Calculated results with some random noise added

Calculations on a boron–zinc defect pair (B(Si)–Zn(Si)) in diamond cubic silicon (Fd-3m, No. 227) with approximate HSE06 yield an E_bind for B(Si)′ + Zn(Si)^{•} ⇌ (B(Si)-Zn(Si))^{×} (positive means attraction) of 0.51 eV.
Calculations on a carbon–zinc defect pair (C(N)–Zn(Ga)) in wurtzite gallium nitride with approximate HSE06 yield an E_bind for neutral defects (positive means attraction) of 0.97 eV.
Calculations on Si on Al's site next to Si on Al's site in alpha-Al2O3 (R-3c) with approximate HSE06 yield an E_bind for neutral defects (positive means attraction) of 2.87 eV.
Calculations on Al on Si's site next to Mg on Si's site in alpha-quartz SiO2 (P3221) with approximate HSE06 (remark: the host may rearrange around Al_Si–Mg_Si(+2); the host may rearrange around Mg_Si(+1); a lower state of Mg_Si(+1) may be missing) yield an E_bind for p-type limit, E_F = E_v (positive means attraction) of 1.54 eV.